Surrogate-model predictions

estimated r²SCAN+rVV10 gives Pna21 LiB3O5(100) on Pa-3 MgTe2(110) a work of separation per unit area of 0.66 J/m^2.
estimated r²SCAN+rVV10 predicts that V(110) bonded to TiSi(210) (remark: this method has passed no lab check, and failed one on pairs that react) has an interface separation energy of 4.13 J/m^2.
estimated r²SCAN+rVV10 predicts that AgMg(110) bonded to Ni2Si(101) (remark: this method has passed no lab check, and failed one on pairs that react) has an interface separation energy of 2.58 J/m^2.
estimated r²SCAN+rVV10 predicts that V8N(100) [P4_2/mnm]/Ti3AlN(100) [Pm-3m] has a work of separation per unit area of 4.15 J/m^2.
estimated r²SCAN+rVV10 predicts that Ta2GaC(0001) [P6_3/mmc]/BiCuS2(001) [Pnma] (remark: this method failed a lab check: work of separation) has a work of separation per unit area of 3.1 J/m^2.
estimated r²SCAN+rVV10 gives Fd-3m YPt2(110) on Pn-3m Ag2O(110) (remark: this method failed a lab check: work of separation) a work of separation per unit area of 3.97 J/m^2.
estimated r²SCAN+rVV10 predicts that VN(100) [Fm-3m]/TiSi2(010) [Cmcm] has a work of separation per unit area of 2.29 J/m^2.
estimated r²SCAN+rVV10 predicts that I4/mmm Pr2O2Te(101) on P4mm BaTiO3(110) has a work of separation per unit area of 0.83 J/m^2.
estimated r²SCAN+rVV10 gives Ti3Al(0001) [P6_3/mmc]/Ba3V2O8(0001) [R-3m] (remark: this method failed a lab check: work of separation) a work of separation per unit area of 1.05 J/m^2.
estimated r²SCAN+rVV10 gives Ni3Ge(110) [Pm-3m]/MgSe(100) [Fm-3m] (remark: this method failed a lab check: work of separation) a work of separation per unit area of 1.73 J/m^2.
estimated r²SCAN+rVV10 predicts that TaO2(110) [P4_2/mnm]/Hf(0001) [P6_3/mmc] has a work of separation per unit area of 3.63 J/m^2.
estimated r²SCAN+rVV10 gives TaN(10-10) [P-6m2]/TbTe(100) [Fm-3m] a work of separation per unit area of 1.31 J/m^2.
estimated r²SCAN+rVV10 gives Sn(100) [I4_1/amd]/Nb5Te4(110) [I4/m] a work of separation per unit area of 0.69 J/m^2.
estimated r²SCAN+rVV10 predicts that Immm LiC(101) on P42/mnm SnO2(100) has a work of separation per unit area of 0.87 J/m^2.
estimated r²SCAN+rVV10 predicts that Im-3m Fe(111) on Fddd RuAl2(001) (remark: this method failed a lab check: work of separation) has a work of separation per unit area of 3.1 J/m^2.
estimated r²SCAN+rVV10 predicts that BaB2O4(11-20) [R3c]/RbLuSe2(0001) [R-3m] has a work of separation per unit area of 0.77 J/m^2.
estimated r²SCAN+rVV10 gives ZrH2(112) [I4/mmm]/YB4(001) [P4/mbm] a work of separation per unit area of 3.56 J/m^2.
estimated r²SCAN+rVV10 predicts that YIr2(111) [Fd-3m]/Ti(10-11) [P6_3/mmc] has a work of separation per unit area of 4.49 J/m^2.
estimated r²SCAN+rVV10 predicts that Cu(110) [Fm-3m]/LaRh(001) [Cmcm] has a work of separation per unit area of 2.65 J/m^2.
estimated r²SCAN+rVV10 gives P4/nmm HfSiS(001) on P42/mnm Bi2MgO6(100) (remark: this method failed a lab check: work of separation) a work of separation per unit area of 1.44 J/m^2.
estimated r²SCAN+rVV10 predicts that Pm-3n Nb3Sn(100) on Fm-3m CdO(100) (remark: this method failed a lab check: work of separation) has a work of separation per unit area of 2.32 J/m^2.
estimated r²SCAN+rVV10 predicts that TiSi2(010) [Cmcm]/LuS(100) [Fm-3m] has a work of separation per unit area of 2.06 J/m^2.
estimated r²SCAN+rVV10 gives ZnAl2Te4(100) [I-4]/GaP(100) [F-43m] a work of separation per unit area of 1.68 J/m^2.
estimated r²SCAN+rVV10 predicts that TiN(100) [Fm-3m]/YPd3(100) [Pm-3m] has a work of separation per unit area of 2.73 J/m^2.